ML estimates for possibly hypothetical materials

At the ML-r²SCAN level, N4 Ti3 Zr1 [Cmmm] shows a spectral extent of optical hyperbolicity of 0.000 eV. According to ML-r2SCAN+U, Sc2SnMnO6 [R3] has a P-wave velocity V$_{P}$ of 7.26 km s⁻¹.